A fitted model's guesses for real and hypothetical materials (not first-principles results).

1. largely disordered NiTa on amorphous HfSiO4 with 2 O/nm² between them: ML-r²SCAN (remark: a learned potential made the glass) unrelaxed work of adhesion 2.27 J m⁻²
2. crystalline Al3LuC4 gate electrode on ZrO2: ML-r²SCAN (remark: a learned potential made the glass) unrelaxed work of adhesion 3.31 J m⁻²